AgNiCoO4 in Pnma; ML-r2SCAN and r2SCAN+rVV10; ε(0) 16.6
LiMg2AlO4 in Cmmm, Mg–Al antisite pair, charge: 0; ML-r2SCAN; energy cost of swapping two nearby atoms 0.60 eV
CaLaMnTaO6 in P21; ML-r2SCAN+U; modulus of rigidity 66 GPa
film of SrZnF4(001) (I41/a) on BiInO3(100) (Pna21); ML-r2SCAN+rVV10 (remark: this method failed a lab check); interfacial work of separation 1.27 J m⁻²